Surrogate-model predictions

Q: What does ML-HSE06 give for S occupying one O site directly beside Mg occupying one Al site in θ-Al2O3 [C2/m] (remark: shallow levels aren't counted)?
A: The transition level above valence band (0/-1) is 2.11 eV.

Task: estimate the surrogate HSE06 result for Be on Si's site next to a vacancy of O in α-quartz SiO2 (remark: shallow levels aren't counted).
Answer: position of the 0/-1 level above the VBM 4.52 eV

Q: What does ML-predicted HSE06 give for a nearest-neighbor pair of a Be_i interstitial and tungsten substituting for gallium in wurtzite GaN (remark: shallow levels aren't counted)?
A: The E(+5/+4) − E_VBM is 0.47 eV.

Task: estimate the ML-estimated HSE06 result for As at a site normally held by Hf next to one Lu atom in place of a host Hf atom in polar orthorhombic HfO2 (remark: shallow levels aren't counted).
Answer: transition level above valence band (0/-2) 3.53 eV

Task: estimate the surrogate HSE06 result for the 1NN complex of a single Zn atom replacing Si with a single H interstitial in hafnon, HfSiO4 (remark: shallow levels aren't counted).
Answer: transition level above valence band (-1/-3) 5.84 eV

Task: estimate the surrogate HSE06 result for a complex of a C_B substitution and a magnesium atom occupying a boron site in BN [F-43m] (remark: shallow levels aren't counted).
Answer: ε(+1/0) − E_V 0.14 eV

Q: What does ML-predicted HSE06 give for a Sn_Zr substitution paired with substitutional Ta on the Zr sublattice in monoclinic ZrO2 (remark: shallow levels aren't counted)?
A: The position of the -1/-2 level above the VBM is 4.92 eV.

Q: What does ML-predicted HSE give for Pt on Si's site next to interstitial vanadium (V, which isn't a vacancy) in 4H-SiC [P63mc] (remark: shallow levels aren't counted)?
A: The transition level above valence band (-1/-2) is 2.79 eV.

Q: What does estimated HSE06 give for La on Zn's site next to Si on Zn's site in zinc-blende ZnTe (remark: shallow levels aren't counted)?
A: The +1/-1 level, VBM-referenced is 1.91 eV.

Task: estimate the surrogate HSE06 result for interstitial Cl next to interstitial F in bixbyite In2O3 (remark: shallow levels aren't counted).
Answer: +1/0 level relative to the VBM 0.59 eV

Q: What does ML-predicted HSE06 give for a complex of a Se_O substitution and an extra, interstitial Fe atom in HfZrO4 [Pc] (an ordered alloy) (remark: shallow levels aren't counted)?
A: The (+7/+6) level measured from the valence band maximum is 0.64 eV.

Task: estimate the estimated HSE06 result for a single Ti atom replacing Y as a nearest neighbour of a single Cu interstitial in cubic Y2O3 (remark: shallow levels aren't counted).
Answer: 0/-1 level relative to the VBM 5 eV

Q: What does surrogate HSE06 give for N on S's site next to Sc on W's site in bulk 2H-WS2 (remark: shallow levels aren't counted)?
A: The -2/-3 level relative to the VBM is 1.31 eV.

Task: estimate the ML-estimated HSE06 result for a gallium self-interstitial paired with a vanadium interstitial defect in CuAu-I ordered InGaAs2 [P-4m2] (alloy in an ordered configuration) (remark: shallow levels aren't counted).
Answer: transition level above valence band (+2/+1) 0.48 eV

Q: What does surrogate HSE06 give for Be on Ga's site next to interstitial O in monoclinic Ga2O3 (remark: shallow levels aren't counted)?
A: The transition level above valence band (0/-1) is 2.22 eV.

Task: estimate the ML-HSE06 result for the Ca_Si substitutional defect adjacent to a single P atom replacing Si in β-Si3N4 (remark: shallow levels aren't counted).
Answer: thermodynamic charge transition level (0/-1) from the valence band 1.34 eV

Q: What does estimated HSE06 give for Se substituting for Si paired with a Cr atom at an interstitial site in silicon (remark: shallow levels aren't counted)?
A: The location of ε(+2/+1) above the valence band edge is 0.23 eV.

Q: What does ML-predicted HSE06 give for Ge substituting for La and Nb occupying one La site on neighbouring sites in hexagonal La2O3 (remark: shallow levels aren't counted)?
A: The transition level for -1/-3 relative to the VBM is 4.38 eV.

Task: estimate the ML-HSE06 result for a nearest-neighbor pair of selenium in place of one carbon atom and magnesium replacing a carbon atom in diamond (remark: shallow levels aren't counted).
Answer: (+1/0) level measured from the valence band maximum 1.6 eV

Task: estimate the ML-estimated HSE06 result for Mg on Ga's site next to interstitial H in crystalline InGaZnO4, with Ga and Zn ordered in rows (remark: shallow levels aren't counted).
Answer: +1/0 level, VBM-referenced 0.07 eV

Task: estimate the estimated HSE06 result for Ga on the Mo site paired with substitutional Zn on the Mo sublattice in 2H-MoS2 (remark: shallow levels aren't counted).
Answer: -1/-2 ionization level above the VBM 0.55 eV

Q: What does estimated HSE06 give for the Si_In-Cr_i pair in ZB InP (remark: shallow levels aren't counted)?
A: The thermodynamic charge transition level (+2/+1) from the valence band is 0.68 eV.

Q: What does estimated HSE06 give for Mn on Ga's site next to Si on As's site in zinc-blende GaAs [F-43m] (remark: shallow levels aren't counted)?
A: The 0/-1 ionization level above the VBM is 0.47 eV.

Q: What does surrogate HSE06 give for interstitial Ni immediately neighbouring one O atom in an interstitial position in zinc-blende SiGe [F-43m] (an ordered alloy) (remark: shallow levels aren't counted)?
A: The transition level above valence band (+1/0) is 0.05 eV.